Bi2 P1 Pt1 (R3m, No. 160) by ML-r²SCAN+rVV10 => lowest plasma frequency 4.46 eV
Y2BeBi4 (P-4m2) by ML-r²SCAN+rVV10 => lowest plasma frequency 2.01 eV
Ba8 Er3 Ir3 (Immm, No. 71) by ML-r2SCAN meta-GGA => lowest plasma frequency 1.42 eV
Ag8 Sc1 Zn4 (I4/mmm, No. 139) by ML-r2SCAN meta-GGA => lowest plasma frequency 5.36 eV
HfRh2 (Cmmm) by ML-r2SCAN meta-GGA => lowest plasma frequency 4.07 eV
Ge1 Rh6 V5 (Immm, No. 71) by ML-r2SCAN meta-GGA => lowest plasma frequency 1.51 eV
N1 Sb6 V10 (P-31m, No. 162) by ML-r2SCAN meta-GGA => lowest plasma frequency 1.38 eV
Cr2 Pd2 Zn3 (C2/m, No. 12) by ML-r2SCAN meta-GGA => lowest plasma frequency 2.63 eV
Hf2 In2 Pd3 (R-3m, No. 166) by ML-r2SCAN meta-GGA => lowest plasma frequency 2.53 eV
Al4 Au1 Ni1 (P4/mmm, No. 123) by ML-r2SCAN meta-GGA => lowest plasma frequency 6.35 eV
MnNb3Cr2InN7 (Pmm2) by ML-r2SCAN meta-GGA => lowest plasma frequency 0.58 eV
Ag1 Ir3 P9 Sr12 Zn3 (Pmm2, No. 25) by ML-r2SCAN meta-GGA => lowest plasma frequency 0.27 eV